# Estimates from a network trained on simulations (not calculations)

[ML-r2SCAN] CaZnGe2O6 (C2/c, monoclinic): stiffness matrix element C44 = 54 GPa
[ML-r2SCAN] CrMn2AsP (I-42m, tetragonal): stiffness matrix element C44 = 40 GPa
[ML-r2SCAN] Ca2Ni4SiP3 (P4mm, tetragonal): stiffness matrix element C44 = 95 GPa
[ML-r2SCAN] LaAgSn (P-6m2, hexagonal): stiffness matrix element C44 = 37 GPa
[ML-r2SCAN] Sr5AgZn4 (P4/mmm, tetragonal): stiffness matrix element C44 = 18 GPa
[ML-r2SCAN] ordered Zr0.75Ti0.25Zn3O2 (Pm, monoclinic): stiffness matrix element C44 = 36 GPa
[ML-r2SCAN] TiPd2Zn (I4/mmm, tetragonal): stiffness matrix element C44 = 82 GPa
[ML-r2SCAN] Zr2BeNi (P21/m): stiffness matrix element C44 = 59 GPa
[ML-r2SCAN+U] CaNbO3 (P4mm, tetragonal): stiffness matrix element C44 = 28 GPa
[ML-r2SCAN] La10Zr6V3Co3Cu6 (P2/m): stiffness matrix element C44 = 24 GPa
[ML-r2SCAN] Er10Hf3Te3 (P-62m, hexagonal): stiffness matrix element C44 = 42 GPa
[ML-r2SCAN+rVV10] ordered Y3AuTe1.5S0.5 (C2/m, monoclinic): stiffness matrix element C44 = 50 GPa
[ML-r2SCAN] LaPd2BiSb (P4/nmm, tetragonal): stiffness matrix element C44 = 23 GPa
[ML-r2SCAN] Ta3Cu5 (Cmmm): stiffness matrix element C44 = 88 GPa
[ML-r2SCAN+rVV10] PdOF2 (Pnna): stiffness matrix element C44 = 16 GPa
[ML-r2SCAN] ordered Ba0.5Sr0.5Ta2H12 (P1, triclinic): stiffness matrix element C44 = 22 GPa